Output of a DFT surrogate:

We ran ML-DFT (r2SCAN) on the (112) surface of TiNb3CaS4 (I4/mcm) and found that its work function is 3.7 eV.

We ran ML-DFT (PBEsol) on the (001) AgSe2Zr surface (No. 141) and found that its work function is 4.3 eV.